Estimated by a model fitted to DFT

Within ML-predicted HSE06, Cl on C's site next to N on C's site in 3C-SiC (space group F-43m) is found to have a pair binding energy at total charge +3 of -0.78 eV.
Within ML-HSE06, the +3 state of the I_O–V_O complex in HfO2 (space group Pca21) (polar orthorhombic) is found to have a migration barrier of 2.16 eV.